Neural-network predictions

ML-r2SCAN meta-GGA predicts that Na2Ca2H6W (P212121) has an integrated intensity of the strongest infrared absorption band of 1778 km/mol. ML-r2SCAN+U and HSE06 predicts that Rb2VF6 (Cmcm) has an integrated intensity of the strongest infrared absorption band of 752 km/mol. ML-r2SCAN meta-GGA predicts that the Cs-Mg-Bi compound Cs4MgBi2 (Pbca, orthorhombic) has an integrated intensity of the strongest infrared absorption band of 162 km/mol. ML-r2SCAN+U and HSE06 gives K2Co2SO3 (P-1, triclinic) an integrated intensity of the strongest infrared absorption band of 853 km/mol.